Estimated by a model fitted to DFT

According to ML-r2SCAN+rVV10, Fm-3m YP(100) on Pm-3m LiTl(110) has a work of separation of 0.8 J/m².
At the ML-r2SCAN+rVV10 level, a P3̄m1 TiTe₂(0001)/P2₁/c MoO₂(100) junction shows a work of separation of 0.5 J/m².
At the ML-r2SCAN+rVV10 level, a P4₁2₁2 SiO₂(001)/R3m Sb₂TeSe₂(0001) junction shows a work of separation of 0.6 J/m².
At the ML-r2SCAN+rVV10 level, a P6/mmm SrPd₅(101̄0)/P6₃/mmc Os(0001) junction shows a work of separation of 3.9 J/m².